- monoclinic C<sub>13</sub>H<sub>19</sub>NO<sub>7</sub>(10-2) slab (#4): ML-RPBE N adsorption energy (RPBE) 2.39 eV
- orthorhombic Al4 La3 Si4(010) slab (#71): ML-r²SCAN workfunction 3.81 eV
- LaAl0.75Sc0.25O3/Sr0.5Pb0.5SnO3 on KNbO3(001): an ML model of a dielectric-dependent hybrid + spin-orbit coupling (remark: this method failed a lab check) E<sub>c</sub>(Sr<sub>0.5</sub>Pb<sub>0.5</sub>SnO<sub>3</sub>) - E<sub>c</sub>(LaAl<sub>0.75</sub>Sc<sub>0.25</sub>O<sub>3</sub>) -2.18 eV
- B6AsN5 (Pc), (011) surface: ML-r²SCAN surface energy σ 1.99 J/m^2